At the ML-HSE06+SOC level, the AlxGa1−xSb (x = 0.875)/AlAs heterojunction on In0.875Ga0.125As(110) (remark: this method failed a lab check) shows an electron barrier from the first layer into the second of -0.34 eV.

According to ML-r2SCAN+rVV10, C16H8F6O2 [P21/c] has a formation energy of -0.49 eV per atom.